Neural-network predictions for materials that may not exist

compound, symmetry, method, index of refraction n for 589 nm light
SnHfCa2O6, Fm-3m, ML-r²SCAN shifted to the HSE06 gap, 1.94
Cs4Ca2Hf6Se12S5, C2/m, ML-r²SCAN+rVV10 shifted to the HSE06 gap, 2.71